Q: What does ML-r2SCAN+rVV10 give for Fr2RuCl6 in Fm-3m, No. 225 (absolute temperature 300 K)?
A: The Wigner coherence term as a percentage of total κL is 9.3.

Task: estimate the ML-DFT (r2SCAN) result for Ba2CuGe2O7 in P-421m (at 300 K).
Answer: Wigner coherence term as a percentage of total κL 29.6

Task: estimate the ML-r2SCAN+rVV10 result for Cs2LiVS4 in Fddd, No. 70 (absolute temperature 300 K).
Answer: Wigner coherence term as a percentage of total κL 22.0

Task: estimate the ML-DFT (r2SCAN) result for Sr2MgGe2O7 in Pbcm (at 300 K).
Answer: Wigner coherence term as a percentage of total κL 24.1